Surrogate-model predictions for real and hypothetical materials (not calculations)

With ML-r2SCAN+U and HSE06, we obtain for Gd2BaO4 [Pmmn] a refractive index of 1.95.